Estimates for ideal, clean interfaces

surrogate r²SCAN+rVV10 predicts that cubic BaSe(100) on top of rhombohedral ScAlCO(01-12) has an interfacial work of separation of 0.5 J/m2.

surrogate r²SCAN+rVV10 gives trigonal Ti2O(01-11) on top of cubic CoAl2O4(100) (remark: this method failed a lab check: work of separation) an interfacial work of separation of 3.17 J/m2.

surrogate r²SCAN+rVV10 gives monoclinic In2Ge2O7(110) on top of cubic Ag2O(110) an interfacial work of separation of 1.05 J/m2.

surrogate r²SCAN+rVV10 gives hexagonal Be(0001) on top of CrB-type NiB(010) an interfacial work of separation of 3.07 J/m2.

surrogate r²SCAN+rVV10 gives tetragonal BaHfN2(001) on top of cubic CdSe(110) an interfacial work of separation of 0.79 J/m2.

surrogate r²SCAN+rVV10 gives La(001) on Pb-ended PbTiO3(100) (tetragonal perovskite structure) (remark: this method failed a lab check: a work of adhesion's change between two substrates) an interfacial work of separation of 1.57 J/m2.

surrogate r²SCAN+rVV10 predicts that cubic Ir(100) on top of orthorhombic BiInO3(110) (remark: this method failed a lab check: work of separation) has an interfacial work of separation of 1.45 J/m2.

surrogate r²SCAN+rVV10 gives R-3m Bi(0001) on P-62m TaN(10-10) an interfacial work of separation of 1.57 J/m2.

surrogate r²SCAN+rVV10 gives a Cu(111) coating on ruthenium diboride-type OsB2(110) (remark: this method has passed no lab check, and failed one on pairs that react) an interfacial work of separation of 3.38 J/m2.

surrogate r²SCAN+rVV10 gives P6/mmm VB2(10-11) on Fd-3m C(110) (remark: this method failed a lab check: work of separation) an interfacial work of separation of 3.84 J/m2.

surrogate r²SCAN+rVV10 gives C2/c BiO2(111) on R-3m MgAl2Se4(0001) an interfacial work of separation of 0.59 J/m2.

surrogate r²SCAN+rVV10 gives bcc Nb(110) on top of cubic CoCr2O4(100) (remark: this method failed a lab check: work of separation) an interfacial work of separation of 3.79 J/m2.

surrogate r²SCAN+rVV10 predicts that monoclinic Ba3P14(010) on top of rhombohedral MgCN2(01-12) has an interfacial work of separation of 0.37 J/m2.

surrogate r²SCAN+rVV10 gives a NiAl(110) coating on zabuyelite-type Li2CO3(001) (remark: this method failed a lab check: a work of adhesion's change between two substrates) an interfacial work of separation of 0.39 J/m2.

surrogate r²SCAN+rVV10 predicts that P63/mmc PdTe(10-10) on Ia-3 La2O3(110) (remark: this method failed a lab check: work of separation) has an interfacial work of separation of 0.82 J/m2.

surrogate r²SCAN+rVV10 predicts that rhombohedral HgIn(10-14) on top of tetragonal NbPd3(112) has an interfacial work of separation of 2.42 J/m2.

surrogate r²SCAN+rVV10 predicts that rhombohedral HgIn(10-14) on top of NaCl-type ThGe(100) has an interfacial work of separation of 1.35 J/m2.

surrogate r²SCAN+rVV10 predicts that I4/mmm La2BiO2(103) on Fm-3m Be2C(111) (remark: this method failed a lab check: work of separation) has an interfacial work of separation of 0.92 J/m2.

surrogate r²SCAN+rVV10 gives B20 PdGa(100) on top of tetragonal HfO2(001) (remark: this method failed a lab check: work of separation) an interfacial work of separation of 1.02 J/m2.

surrogate r²SCAN+rVV10 gives C40 NbGe2(0001) on top of trigonal GaPO4(0001) (remark: this method failed a lab check: work of separation) an interfacial work of separation of 2.23 J/m2.

surrogate r²SCAN+rVV10 predicts that tetragonal TeO2(101) on top of tetragonal MnF2(101) has an interfacial work of separation of 0.55 J/m2.

surrogate r²SCAN+rVV10 gives B27-TiB(001) on top of cubic Nb3Sn(100) an interfacial work of separation of 4.14 J/m2.

surrogate r²SCAN+rVV10 gives scheelite-type HfGeO4(112) on top of rhombohedral RbSmO2(0001) an interfacial work of separation of 0.69 J/m2.

surrogate r²SCAN+rVV10 predicts that I4/mcm Ta2Si(101) on I4/mmm NbGa3(001) has an interfacial work of separation of 3.51 J/m2.